Estimated by a model fitted to DFT

compound, space group, system, theory, remark, result
polar orthorhombic hafnia, Pca2_1, copper interstitial complexed with an aluminum-for-hafnium substitution, ML-estimated DFT-HSE06, shallow levels aren't counted, transition level (0/-2) above E_v 5.24 eV
alpha-quartz silica, -, copper interstitial complexed with an iron-for-silicon substitution, estimated DFT-HSE06, shallow levels aren't counted, donor level (+1/0) below E_c 5.12 eV
corundum (aluminum oxide), -, copper interstitial complexed with a beryllium-for-aluminum substitution, ML-estimated DFT-HSE06, shallow levels aren't counted, transition level (0/-2) below E_c 0.47 eV
SiC, P63mc, "Ru migration by the vacancy mechanism, 4H, on Si's site, paired with a vacancy of Si, charge 0", ML-predicted DFT-HSE06, -, migration barrier 5.15 eV